crystal, space group, case, method, remark, transition level above valence band (0/-1) [eV]
CuZn2GaSe4, I-42m, Li_Zn, ML-HSE06, further charges may be stable, 0.06
LiBeSb, P4/nmm, Li on Be's site, ML-HSE06, further charges may be stable, 0.00
Sb2Te2S, R-3m, N_Te, ML-r²SCAN+rVV10 with HSE06 band edges, further charges may be stable, 0.00
Na2S, Fm-3m, N_S, ML-DD-RSH-CAM, further charges may be stable, 3.93
InBO3, R-3c, Ga_B, ML-r²SCAN with HSE06 band edges, further charges may be stable, 4.95
YSi3N5, P212121, Co_Y, ML-HSE06, further charges may be stable, 1.27
PKU-5 (Al4B6O15), -, N on O's site, ML-HSE06, further charges may be stable, 3.24
CuSO4·H2O, C2/c, H vacancy, ML-HSE06, further charges may be stable, 1.63
MgBeSn2As4, I-4, Al_Sn, ML-r²SCAN+rVV10 with HSE06 band edges, further charges may be stable, 0.01
AlN, P63mc, N_Al, ML-DD-RSH-CAM, further charges may be stable, 3.39
InAl2Sb3, Cc, Ag_Al, ML-HSE06, further charges may be stable, 0.13
As2O5, P41212, Ge_As, ML-r²SCAN with HSE06 band edges, further charges may be stable, 1.41
Ba2MoO5, P4mm, C_O, ML-r²SCAN with HSE06 band edges, further charges may be stable, 2.83
Bi2SiSe5, P-1, P on Se's site, ML-r²SCAN with HSE06 band edges, further charges may be stable, 0.38
C13H14O7, C2/c, Nb_C, ML-DD-RSH-CAM, further charges may be stable, 4.78
Ag2SeO3, P21/c, P on O's site, ML-r²SCAN with HSE06 band edges, further charges may be stable, 1.89